# A fitted model's guesses for possibly hypothetical materials (not calculations)

With ML-r2SCAN+rVV10, quasi-harmonic to first order, we obtain for Cs2ZnSe2 (space group C2/c) a mean linear thermal expansion at 300 K by r2SCAN of 25.2 10⁻⁶/K.
With ML-r2SCAN, quasi-harmonic to first order, we obtain for Hf3Lu2 (space group R3c, rhombohedral) a mean linear thermal expansion at 300 K by r2SCAN of 7.9 10⁻⁶/K.
With ML-r2SCAN, quasi-harmonic to first order, we obtain for MoMg2O5 (space group I4/mmm, tetragonal) a mean linear thermal expansion at 300 K by r2SCAN of 11.3 10⁻⁶/K.
With ML-r2SCAN, we obtain for SrCaN (space group Fm-3m) a mean linear thermal expansion at 300 K of 14.2 ppm/K.
Calculations on Tl2S3 (space group Cc, monoclinic) with ML-r2SCAN yield a mean linear thermal expansion at 300 K of 26.0 ppm/K.
With ML-r2SCAN, quasi-harmonic to first order, we obtain for Mn4Co13Cu4As8 (space group Imm2) a mean linear thermal expansion at 300 K by r2SCAN of 12.7 10⁻⁶/K.
With ML-r2SCAN, quasi-harmonic to first order, we obtain for LaNi4Cu2 (space group P42/mnm) a mean linear thermal expansion at 300 K by r2SCAN of 13.1 10⁻⁶/K.
Calculations on MnY2Ge4O12 (space group Cmme, orthorhombic) with ML-r2SCAN+U yield a mean linear thermal expansion at 300 K of 5.0 ppm/K.
Calculations on La6Cr4SiBiSe12 (space group P4/mmm) with ML-r2SCAN, quasi-harmonic to first order yield a mean linear thermal expansion at 300 K by r2SCAN of 14.6 10⁻⁶/K.
Calculations on Ni16Ga6Sb5As7 (space group P-62c, hexagonal) with ML-r2SCAN+rVV10 yield a mean linear thermal expansion at 300 K of 12.3 ppm/K.
With ML-r2SCAN+rVV10, we obtain for Ca3MgTe4 (space group P-43m, cubic) a mean linear thermal expansion at 300 K of 4.8 ppm/K.
Calculations on Bi5Sn2Ba4 (space group I4/mmm, tetragonal) with ML-r2SCAN+rVV10 yield a mean linear thermal expansion at 300 K of 19.4 ppm/K.
Calculations on Bi2RaO4 (space group Fd-3m, cubic) with ML-r2SCAN, quasi-harmonic to first order yield a mean linear thermal expansion at 300 K by r2SCAN of 8.0 10⁻⁶/K.
With ML-r2SCAN, quasi-harmonic to first order, we obtain for TiMoSe2 (space group R-3m, rhombohedral) a mean linear thermal expansion at 300 K by r2SCAN of 12.9 10⁻⁶/K.
With ML-r2SCAN, we obtain for B3ScN4 (space group R-3m, rhombohedral) a mean linear thermal expansion at 300 K of 4.3 ppm/K.
Calculations on NiThGe (space group Pnma, orthorhombic) with ML-r2SCAN, quasi-harmonic to first order yield a mean linear thermal expansion at 300 K by r2SCAN of 11.9 10⁻⁶/K.